Machine-learning estimates, not calculations

formula, functional, remark, work of separation [J/m²]
Ir₂Si(010) on Pt(111), ML-estimated r²SCAN+rVV10, -, 4.13
Mg(0001) on GaF₃(011̄2), ML-estimated r²SCAN+rVV10, this method failed a lab check: work of separation, 1.85
W₂C(101) on OsAl₂(101), ML-estimated r²SCAN+rVV10, this method failed a lab check: work of separation, 4.17
cubic CdS(110) on cubic CdSe(110), ML-estimated r²SCAN+rVV10, -, 1.02
Cd(0001) on KCl(110) (rock salt structure), ML-estimated r²SCAN+rVV10, this method failed a lab check: a work of adhesion's change between two substrates, 0.37
P6/mmm LaGa2(10-12) on P42/mnm SnO2(101), ML-estimated r²SCAN+rVV10, this method failed a lab check: work of separation, 2.98
P-62m TaN(11-20) on P21/c ZrO2(110), ML-estimated r²SCAN+rVV10, this method failed a lab check: work of separation, 1.04
Ir(111) in contact with Sb₂O₃(100), ML-estimated r²SCAN+rVV10, this method failed a lab check: a work of adhesion's change between two substrates, 0.77
R-3 TiNb3O6(10-11) on R-3m SrCN2(01-12), ML-estimated r²SCAN+rVV10, -, 1.51
TaN(101̄0) (P6̄m2) on SrO(100), ML-estimated r²SCAN+rVV10, this method failed a lab check: work of separation, 0.73
K₂Te(111) on CuScS₂(112̄0), ML-estimated r²SCAN+rVV10, -, 0.38
Ta₂Se(001) on HgCdO₂(100), ML-estimated r²SCAN+rVV10, this method failed a lab check: work of separation, 0.62
Nb₄O₅(101) on IrSi(101), ML-estimated r²SCAN+rVV10, -, 2.74
P21212 Pd7Se4(110) on I41/a CaZnF4(101), ML-estimated r²SCAN+rVV10, this method failed a lab check: work of separation, 0.68
Pm-3m ScAl3(100) on Fm-3m Ag(111), ML-estimated r²SCAN+rVV10, -, 2.28
NbO₂(100) on PbSe(110), ML-estimated r²SCAN+rVV10, -, 0.48